Machine-learning estimates, not calculations

estimated HSE06 predicts that the nearest-neighbour configuration of Ge occupying one Al site and the Li-on-Al substitution in theta-Al2O3 (remark: shallow levels aren't counted) has a position of the +2/+1 level above the VBM of 0.06 eV.
ML-estimated HSE06 predicts that the N_O substitutional defect immediately neighbouring a single N atom replacing O in monoclinic HfO2 (remark: shallow levels aren't counted) has a ε(+3/+2) referenced to the valence band edge of 2.03 eV.
ML-predicted hybrid DFT (HSE06) predicts that interstitial H next to interstitial vanadium (V, which isn't a vacancy) in 4H-SiC [P63mc] (remark: shallow levels aren't counted) has a charge-state transition level (+2/+1) referenced to the VBM of 1.02 eV.